## trigonal Ge₂As₂Te₅ (0001)/cubic rubidium hexachlorotellurate (111) heterointerface
ML-r²SCAN+rVV10 with HSE06 band edges results
valence offset (film less substrate): 2.0 eV

## junction between In₀.₁₈₇₅Al₀.₆₈₇₅Ga₀.₁₂₅N and InₓAl₁₋ₓN (x = 0.125), strained to GaN (0001)
ML-HSE06+SOC results
remark: this method failed a lab check
electron barrier from the first layer into the second: 0.4 eV

## junction between indium arsenide and In₀.₃₇₅Al₀.₁₂₅Ga₀.₅As, strained to InP (001)
ML-HSE06+SOC results
remark: this method failed a lab check
hole barrier from the first layer into the second: 0.2 eV

## Sc₂S₃ (scandium(III) sulfide) in No. 163, at 300 K
ML-r²SCAN+rVV10 results
isotopically pure lattice thermal conductivity: 5 W/(m K)

## C3 N6 Ti2 in No. 182
ML-HSE06 hybrid DFT results
predicted band gap: 1.0 eV

## O8 Rb2 Se2 Sr1 in No. 166
ML-r2SCAN meta-GGA results
hole mass: 7 m_e

## Ge4 Nb1 O18 Pd3 Sc1 in No. 56, (010)-oriented surface
ML-r2SCAN meta-GGA results
ionization potential: 7.6 eV

## Cl10 Ni2 V1 Zr2 in No. 9
ML-r²SCAN+U+rVV10 results
hole mass: 16 m_e